# Output of a DFT surrogate for materials that may not exist

Calculations on a Cu (110) contact to monolayer BiOBr with ML-r2SCAN+rVV10 with HSE06 band edges (remark: this method failed a lab check) yield a Schottky barrier height for electrons of -0.58 eV.
With ML-r2SCAN+rVV10 with HSE06 band edges, we obtain for a Nb (110) contact to monolayer PbI2 (remark: this method failed a lab check) a Schottky barrier height for electrons of 1.08 eV.
Calculations on a Mo (110) contact to monolayer WSSe (S side down) with ML-r2SCAN+rVV10 with HSE06 band edges (remark: this method failed a lab check) yield a Schottky barrier height for electrons of 0.62 eV.
With ML-r2SCAN+rVV10 with HSE06 band edges, we obtain for a Sn (101) contact to monolayer PdS2 (remark: this method failed a lab check) a Schottky barrier height for electrons of 0.49 eV.